Properties predicted by machine learning for materials that may not exist (not first-principles results):

formula & symmetry & case & theory & remark & result \\
\hline
Cd$_{2}$GeSe$_{4}$ & Pnma, #62 & Ge-on-Se antisite, in the growth that favours it most & ML-r²SCAN with HSE06 band edges & further charges may be stable & formation energy ΔE$_{f}$ with the Fermi level at the center of the bandgap 1.99 eV \\
BaSr$_{3}$Ti$_{4}$O$_{12}$ & I4mm, #107 & Al-on-Ti substitution & an ML model of the study of a defect (r²SCAN, against HSE06's band edges, with one trapped carrier's self-interaction removed) & further charges may be stable & defect formation enthalpy at mid-gap E$_{F}$ under the growth conditions most favourable to the defect 0.00 eV \\
BaNbSbO$_{6}$ & P-31c, #163 & interstitial H atom, in the growth that favours it most & ML-r²SCAN with HSE06 band edges & further charges may be stable & formation energy ΔE$_{f}$ with the Fermi level at the center of the bandgap -0.33 eV \\
Sn$_{3}$GeSe$_{4}$ & R3m, #160 & interstitial Mg atom & an ML model of the study of a defect (r²SCAN+rVV10, against HSE06's band edges) & further charges may be stable & defect formation enthalpy at mid-gap E$_{F}$ under the growth conditions most favourable to the defect 2.01 eV \\
AgMg2AlTe4 & I-42m & Ni on Mg's site, in the growth that favours it most & ML-r²SCAN+rVV10 with HSE06 band edges & further charges may be stable & formation energy ΔE$_{f}$ with the Fermi level at the center of the bandgap 0.83 eV \\
C$_{6}$H$_{12}$N$_{2}$O$_{7}$P$_{2}$ & P-1, #2 & H-on-N antisite, in the growth that favours it most & ML-r²SCAN with HSE06 band edges & further charges may be stable & formation energy ΔE$_{f}$ with the Fermi level at the center of the bandgap 1.03 eV \\
monoclinic calcium gallate & - & Cr-on-Ga substitution & an ML model of the study of a defect (r²SCAN, against HSE06's band edges) & further charges may be stable & defect formation enthalpy at mid-gap E$_{F}$ under the growth conditions most favourable to the defect 0.57 eV \\
barium oxide & P6$_{3}$/mmc, #194 & interstitial Se atom & an ML model of the study of a defect (r²SCAN, against HSE06's band edges) & further charges may be stable & defect formation enthalpy at mid-gap E$_{F}$ under the growth conditions most favourable to the defect 3.96 eV \\